Estimates for ideal, clean interfaces

With surrogate r²SCAN+rVV10, we obtain for a B2 VTc (110)/cubic MgAg (100) stack a work of separation W_sep of 2.66 J/m^2.

With surrogate r²SCAN+rVV10, we obtain for a trigonal SiO2 (10-11)/rhombohedral BaNiF6 (10-10) stack a work of separation W_sep of 1.18 J/m^2.

Calculations on a hexagonal MgB2 (10-10)/cubic NdB6 (111) stack with surrogate r²SCAN+rVV10 yield a work of separation W_sep of 2.62 J/m^2.

Calculations on the Ca (001)/Mo2C (110) interface with surrogate r²SCAN+rVV10 (remark: this method has passed no lab check, and failed one on pairs that react) yield a work of separation W_sep of 2.46 J/m^2.

Calculations on a tetragonal CoGa3 (100)/fcc Au (100) stack with surrogate r²SCAN+rVV10 yield a work of separation W_sep of 2.45 J/m^2.

With surrogate r²SCAN+rVV10, we obtain for a rhombohedral Y2C (0001)/rhombohedral ScCl3 (0001) stack (remark: this method failed a lab check: work of separation) a work of separation W_sep of 1.25 J/m^2.

Calculations on a cubic ZnS (110)/rhombohedral YOF (0001) stack with surrogate r²SCAN+rVV10 yield a work of separation W_sep of 0.29 J/m^2.

Calculations on a cubic ScB12 (110)/tetragonal ZnP2 (001) stack with surrogate r²SCAN+rVV10 (remark: this method failed a lab check: work of separation) yield a work of separation W_sep of 1.93 J/m^2.

Calculations on an orthorhombic perovskite SrRuO3 (010)/orthorhombic Ti6Ge5 (010) stack with surrogate r²SCAN+rVV10 yield a work of separation W_sep of 3.59 J/m^2.

With surrogate r²SCAN+rVV10, we obtain for a fcc Pb (111)/cubic MgAu (110) stack a work of separation W_sep of 1.32 J/m^2.

Calculations on a fcc Cu (100)/orthorhombic Cr3C2 (001) stack with surrogate r²SCAN+rVV10 yield a work of separation W_sep of 3.79 J/m^2.

Calculations on a rhombohedral Ni3S2 (10-11)/monoclinic Bi2In4S9 (100) stack with surrogate r²SCAN+rVV10 (remark: this method failed a lab check: work of separation) yield a work of separation W_sep of 0.6 J/m^2.